At the ML-HSE06 level, OsMgSe4 (space group #33) shows an electronic permittivity of 11.4.

According to ML-r2SCAN, Zr3Ca3Sr9O16 (space group #35) has an energy of formation of -3.08 eV per atom.